Surrogate-model predictions

{"formula": "BaAgSb (112̄0) [P6₃/mmc] deposited on InSb (111)A [F4̄3m]", "xc": "estimated r2SCAN+rVV10", "work of separation W_sep [J/m²]": 0.94}
{"formula": "Mo₃B₂ (110) [P4/mbm] deposited on Nb₄AlC₃ (0001) [P6₃/mmc]", "xc": "estimated r2SCAN+rVV10", "work of separation W_sep [J/m²]": 5.54}
{"formula": "Pm-3m TiRu(100) on F-43m ZnTe(110)", "xc": "estimated r2SCAN+rVV10", "remark": "this method failed a lab check: work of separation", "work of separation W_sep [J/m²]": 2.2}
{"formula": "I-4 Ni3P(110) on P4/nmm LaOCl(001)", "xc": "estimated r2SCAN+rVV10", "remark": "this method failed a lab check: work of separation", "work of separation W_sep [J/m²]": 0.49}
{"formula": "FeNi₃ (111) [Pm3̄m] deposited on TiSi₂ (001) [Fddd]", "xc": "estimated r2SCAN+rVV10", "work of separation W_sep [J/m²]": 4.39}
{"formula": "HoTl (110) [Pm3̄m] deposited on CdF₂ (110) [Fm3̄m]", "xc": "estimated r2SCAN+rVV10", "remark": "this method failed a lab check: work of separation", "work of separation W_sep [J/m²]": 2.64}
{"formula": "Bi₂Te₂Se (0001) [R3̄m] deposited on MgO (100) [Fm3̄m]", "xc": "estimated r2SCAN+rVV10", "work of separation W_sep [J/m²]": 0.3}
{"formula": "I4/mcm W2B(211) on P-31m SrSb2O6(11-20)", "xc": "estimated r2SCAN+rVV10", "remark": "this method failed a lab check: work of separation", "work of separation W_sep [J/m²]": 3.17}
{"formula": "P63/mmc Cd(10-10) on Pnma BaCl2(001)", "xc": "estimated r2SCAN+rVV10", "remark": "this method failed a lab check: work of separation", "work of separation W_sep [J/m²]": 0.36}
{"formula": "InGaN₂ (100) [Pmc2₁] [wurtzite (11-20)] deposited on ThO₂ (110) [Fm3̄m]", "xc": "estimated r2SCAN+rVV10", "work of separation W_sep [J/m²]": 1.08}
{"formula": "NbAs₂ (001) [C2/m] deposited on CuAl₂ (101) [I4/mcm]", "xc": "estimated r2SCAN+rVV10", "work of separation W_sep [J/m²]": 2.6}
{"formula": "YB₂ (101̄0) [P6/mmm] deposited on TiIr₃ (110) [Pm3̄m]", "xc": "estimated r2SCAN+rVV10", "work of separation W_sep [J/m²]": 6.35}
{"formula": "TiGe₂ (010) [Fddd] deposited on ScAl₃ (111) [Pm3̄m]", "xc": "estimated r2SCAN+rVV10", "work of separation W_sep [J/m²]": 2.29}
{"formula": "LaPd₃ (110) [Pm3̄m] deposited on TiS₃ (001) [P2₁/m]", "xc": "estimated r2SCAN+rVV10", "remark": "this method failed a lab check: work of separation", "work of separation W_sep [J/m²]": 1.69}
{"formula": "AlTi₄N₃ (0001) [P6₃/mmc] deposited on MgTe (101̄0) [P6₃mc]", "xc": "estimated r2SCAN+rVV10", "remark": "this method failed a lab check: work of separation", "work of separation W_sep [J/m²]": 1.76}
{"formula": "WSi₂ (001) [I4/mmm] deposited on VIr₃ (110) [Pm3̄m]", "xc": "estimated r2SCAN+rVV10", "work of separation W_sep [J/m²]": 5.08}
{"formula": "Sr(111) on Sc2Si2O7(110) (thortveitite structure)", "xc": "estimated r2SCAN+rVV10", "remark": "this method failed a lab check: a work of adhesion's change between two substrates", "work of separation W_sep [J/m²]": 0.78}
{"formula": "R3m NiS(02-21) on P63/mmc Hf(0001)", "xc": "estimated r2SCAN+rVV10", "work of separation W_sep [J/m²]": 4}
{"formula": "Sb₂S₃ (100) [Pnma] deposited on Si (110) [Fd3̄m]", "xc": "estimated r2SCAN+rVV10", "work of separation W_sep [J/m²]": 1.18}
{"formula": "YRh₂ (100) [Fd3̄m] deposited on CrB (010) [Cmcm]", "xc": "estimated r2SCAN+rVV10", "work of separation W_sep [J/m²]": 3.7}
{"formula": "Ti₃InN (100) [Pm3̄m] deposited on Ni₃Se₂ (101̄1) [R32]", "xc": "estimated r2SCAN+rVV10", "work of separation W_sep [J/m²]": 2.96}
{"formula": "Y (0001)/HfN (110) (rock salt structure)", "xc": "estimated r2SCAN+rVV10", "remark": "this method has passed no lab check, and failed one on pairs that react", "work of separation W_sep [J/m²]": 3.56}
{"formula": "SmSF (001) [P4/nmm] deposited on HfSe₃ (101) [P2₁/m]", "xc": "estimated r2SCAN+rVV10", "work of separation W_sep [J/m²]": 0.48}
{"formula": "YGa₂ (101̄1) [P6/mmm] deposited on AgGaSe₂ (110) [I4̄2d]", "xc": "estimated r2SCAN+rVV10", "remark": "this method failed a lab check: work of separation", "work of separation W_sep [J/m²]": 1.3}
{"formula": "Mo₅Ge₃ (101) [I4/mcm] deposited on Nb₅Te₄ (110) [I4/m]", "xc": "estimated r2SCAN+rVV10", "work of separation W_sep [J/m²]": 1.9}
{"formula": "Mo (110)/HfSi₂ (111) (C49 structure)", "xc": "estimated r2SCAN+rVV10", "remark": "this method has passed no lab check, and failed one on pairs that react", "work of separation W_sep [J/m²]": 4.26}
{"formula": "Ta₂C (011̄1) [P3̄m1] deposited on PtS (112) [P4₂/mmc]", "xc": "estimated r2SCAN+rVV10", "remark": "this method failed a lab check: work of separation", "work of separation W_sep [J/m²]": 2.96}
{"formula": "ZrO₂ (111) [Fm3̄m] deposited on InN (112̄0) [P6₃mc]", "xc": "estimated r2SCAN+rVV10", "work of separation W_sep [J/m²]": 1.14}
{"formula": "Ag₂BaSnS₄ (001) [I222] deposited on Y₂Ge₂O₇ (001) [P4₃2₁2]", "xc": "estimated r2SCAN+rVV10", "work of separation W_sep [J/m²]": 0.65}
{"formula": "CdSnP₂ (110) [I4̄2d] deposited on SrHfO₃ (001) [Pnma]", "xc": "estimated r2SCAN+rVV10", "work of separation W_sep [J/m²]": 1.17}
{"formula": "In₄Sn₃O₁₂ (011̄) [P1̄] deposited on MgF₂ (110) [P4₂/mnm]", "xc": "estimated r2SCAN+rVV10", "work of separation W_sep [J/m²]": 0.98}
{"formula": "Na (110)/TiSi (001) (FeB structure)", "xc": "estimated r2SCAN+rVV10", "remark": "this method has passed no lab check, and failed one on pairs that react", "work of separation W_sep [J/m²]": 1.03}